Learned estimates of DFT results for possibly hypothetical materials (not first-principles results)

At the ML-r²SCAN+U level, trigonal MnFe4As3Se9S3 (space group P-31m) shows a hole effective mass of 2.5 m_0. According to ML-r²SCAN, monoclinic CeAgO(AsO4) (space group C2/c) has a hole effective mass of 7 m_0. At the ML-r²SCAN+U level, orthorhombic NH4GaMo2O8 (space group Pnma) shows a hole effective mass of 6 m_0. At the ML-r²SCAN+rVV10 level, orthorhombic Cs5AuO2(CO3) (space group Pmm2) shows a hole effective mass of 2.0 m_0. According to ML-r²SCAN+rVV10, Na2UCl4O2 (space group P63) has a hole effective mass of 5 m_0. At the ML-r²SCAN+rVV10 level, triclinic C10H11AtO2 (space group P-1) shows a hole effective mass of 6 m_0. According to ML-r²SCAN, Po3Mo2WS10O5 (space group P-1) has a hole effective mass of 1.7 m_0. At the ML-r²SCAN level, LiCu3AlSbO6 (space group P-6c2) shows a hole effective mass of 4 m_0. According to ML-r²SCAN, orthorhombic Ca4MnN4 (space group Pnma) has a hole effective mass of 6 m_0. At the ML-r²SCAN+U level, Mn3ClF5 (space group Cmmm) shows a hole effective mass of 4 m_0. According to ML-r²SCAN+U, LaNiFeSnO6 (space group Pc) has a hole effective mass of 4 m_0. At the ML-r²SCAN+U level, trigonal GeMn(SeO4)2 (space group P-3m1) shows a hole effective mass of 8 m_0. According to ML-r²SCAN+rVV10, C13H16Br2Ho (space group P-1) has a hole effective mass of 5 m_0. At the ML-r²SCAN+U level, NiMnAl2O6 (space group I4/mmm) shows a hole effective mass of 2.1 m_0. At the ML-r²SCAN level, orthorhombic NaBe2P3O10 (space group Cmmm) shows a hole effective mass of 5 m_0. At the ML-r²SCAN level, La4NS3I3 (space group F-43m) shows a hole effective mass of 3 m_0. According to ML-r²SCAN, triclinic ordered Mg2Zr1.5Ti1.5S8 (space group P-1) has a hole effective mass of 1.0 m_0. At the ML-r²SCAN level, monoclinic K2TeSe4 (space group C2/m) shows a hole effective mass of 0.7 m_0. According to ML-r²SCAN+rVV10, monoclinic C10H6N2O6Os2 (space group P2_1/m) has a hole effective mass of 7 m_0. According to ML-r²SCAN+rVV10, orthorhombic Cs2LiCaCl5 (space group Cmc2_1) has a hole effective mass of 6 m_0. According to ML-r²SCAN, tetragonal Na6Li3Y3Be2Zn6F34 (space group I422) has a hole effective mass of 6 m_0. According to ML-r²SCAN, triclinic Lu3WO6Cl3 (space group P-1) has a hole effective mass of 2.3 m_0. According to ML-r²SCAN+rVV10, tetragonal Be3Te5 (space group P4_1) has a hole effective mass of 0.7 m_0. At the ML-r²SCAN+U+rVV10 level, trigonal Fr3Fe2Cl9 (space group P-3m1) shows a hole effective mass of 3.0 m_0.